a-SiO2-GeO2-Ta2O5 (molar ratio 52.6:33.1:14.3) by ML-r²SCAN (remark: a learned potential made the glass) -> energy of formation per atom -2.7 eV per atom
a-Si40Se37Ge23 by ML-r2SCAN+D3 (remark: a learned potential made the glass) -> energy of formation per atom -0.2 eV per atom
a-Te73Ge18Se7Sb2 by ML-r2SCAN+D3 (remark: a learned potential made the glass) -> energy of formation per atom 0.1 eV per atom
amorphous Sb85La15 oxynitride with 26% N by ML-r²SCAN (remark: a learned potential made the glass) -> energy of formation per atom -1.6 eV per atom
a-Si0.51La0.49O1.13N0.42 by ML-r²SCAN (remark: a learned potential made the glass) -> energy of formation per atom -2.8 eV per atom
a-SiO2-SrO-Y2O3 (molar ratio 50.3:32.7:17) by ML-r²SCAN (remark: a learned potential made the glass) -> energy of formation per atom -3.3 eV per atom
a-Se48As36Ge10Si6 by ML-r2SCAN+D3 (remark: a learned potential made the glass) -> energy of formation per atom -0.1 eV per atom
amorphous Al2O3/Ta2O5-doped SiO2 (6 mol% Al2O3 and 2.7 mol% Ta2O5) by ML-r²SCAN (remark: a learned potential made the glass) -> energy of formation per atom -2.9 eV per atom
a-SiO2-Sc2O3-Y2O3-Al2O3 (molar ratio 63.9:31.3:3.4:1.4) by ML-r²SCAN (remark: a learned potential made the glass) -> energy of formation per atom -3.3 eV per atom
a-Se51Ga38Sb11 by ML-r2SCAN+D3 (remark: a learned potential made the glass) -> energy of formation per atom -0.5 eV per atom
a-SrO-SiO2-Ga2O3 (molar ratio 52.1:41.5:6.4) by ML-r²SCAN (remark: a learned potential made the glass) -> energy of formation per atom -3.1 eV per atom
amorphous Si43Sb13Se37Te7 by ML-r2SCAN+D3 (remark: a learned potential made the glass) -> energy of formation per atom -0.2 eV per atom
SiTaON glass (30.8 at.% Si, 2.7 at.% Ta, 63.2 at.% O and 3.3 at.% N) by ML-r²SCAN (remark: a learned potential made the glass) -> energy of formation per atom -2.8 eV per atom
a-SiO2-MgO-Sc2O3 (molar ratio 55.4:31.6:13) by ML-r²SCAN (remark: a learned potential made the glass) -> energy of formation per atom -3.1 eV per atom
a-Se44Si26Sb20Te10 by ML-r2SCAN+D3 (remark: a learned potential made the glass) -> energy of formation per atom -0.2 eV per atom
amorphous La43Al43Si7Sc7 oxide by ML-r²SCAN (remark: a learned potential made the glass) -> energy of formation per atom -3.4 eV per atom
a-Te48As29Se9Sb8Ga6 by ML-r2SCAN+D3 (remark: a learned potential made the glass) -> energy of formation per atom 0.0 eV per atom
amorphous Mg58Al37Ti5 oxide by ML-r²SCAN (remark: a learned potential made the glass) -> energy of formation per atom -3.0 eV per atom
a-Se42Sb25Ge19As14 by ML-r2SCAN+D3 (remark: a learned potential made the glass) -> energy of formation per atom -0.1 eV per atom
a-Te53Sb38Se9 by ML-r2SCAN+D3 (remark: a learned potential made the glass) -> energy of formation per atom 0.0 eV per atom
a-Si0.75Mg0.25O1.27N0.32 by ML-r²SCAN (remark: a learned potential made the glass) -> energy of formation per atom -2.5 eV per atom
a-Se64As29Ge7 by ML-r2SCAN+D3 (remark: a learned potential made the glass) -> energy of formation per atom -0.1 eV per atom
amorphous La53As47 oxide by ML-r²SCAN (remark: a learned potential made the glass) -> energy of formation per atom -2.9 eV per atom
a-SiO2-Sc2O3-TiO2 (molar ratio 80.2:13:6.8) by ML-r²SCAN (remark: a learned potential made the glass) -> energy of formation per atom -3.1 eV per atom
amorphous Si66La30Ta4 oxide by ML-r²SCAN (remark: a learned potential made the glass) -> energy of formation per atom -3.2 eV per atom
a-TiO2-Ta2O5-SiO2 (molar ratio 63.7:25:11.2) by ML-r²SCAN (remark: a learned potential made the glass) -> energy of formation per atom -2.8 eV per atom
a-Ge32S28Ga20Te20 by ML-r2SCAN+D3 (remark: a learned potential made the glass) -> energy of formation per atom -0.2 eV per atom
amorphous Sc38Al34Si21La7 oxynitride with 11% N by ML-r²SCAN (remark: a learned potential made the glass) -> energy of formation per atom -3.1 eV per atom
a-Si0.72Al0.28O0.93N0.62 by ML-r²SCAN (remark: a learned potential made the glass) -> energy of formation per atom -2.1 eV per atom
amorphous Si66Sc34 oxide by ML-r²SCAN (remark: a learned potential made the glass) -> energy of formation per atom -3.1 eV per atom
amorphous Ge34As20Ga6Se40 by ML-r2SCAN+D3 (remark: a learned potential made the glass) -> energy of formation per atom -0.1 eV per atom
a-Se72Ge21As7 by ML-r2SCAN+D3 (remark: a learned potential made the glass) -> energy of formation per atom -0.1 eV per atom